Machine-learning estimates, not calculations

surrogate HSE run on diamond cubic Si, Ag–Cl complex (Ag_Si–Cl_i) finished: binding energy (energy released on pairing) for neutral defects = 1.56 eV
ML-estimated HSE run on wurtzite GaN (P63mc), Ag on Ga's site next to Y on Ga's site finished: binding energy (energy released on pairing) for E_F at the CBM = 0.09 eV
estimated HSE run on polar orthorhombic HfO2 (Pca21, orthorhombic), Ti–W complex (Ti_Hf–W_Hf) finished: binding energy (energy released on pairing) for Ti_Hf^- + W_Hf^- ⇌ (Ti_Hf-W_Hf)^2- = 0.02 eV